a (311)-oriented Tl2Ru2O7 pyrochlore surface was studied in ML-DFT-r2SCAN, where its surface energy equals 1.12 J/m2.